Rough figures, taken from calculations and perturbed at random

α-Al2O3, Y at a site normally held by Al directly beside a vacant Al site by approximate HSE06 (remark: Y_Al–v_Al(+2) can rearrange into a lower defect; the host may rearrange around Y_Al–v_Al(+2); Y_Al–v_Al(+1) can rearrange into a lower defect; the host may rearrange around Y_Al–v_Al(+1); Y_Al–v_Al can rearrange into a lower defect) → transition level above valence band (+2/+1) 0.66 eV